ML-r²SCAN predicts that tetragonal Mn8CoNiPt6 [P42/mcm, no. 132] has a ΔE_f of -0.60 eV/atom.

ML-rev-vdW-DF2 gives tetragonal B5Se2 [I4/mmm, no. 139] a ΔE_f of -0.07 eV/atom.

ML-r²SCAN predicts that ZrGe2IrO8 [P3] has a ΔE_f of -1.98 eV/atom.

ML-r²SCAN predicts that monoclinic Ba3SnO5 [C2, no. 5] has a ΔE_f of -2.58 eV/atom.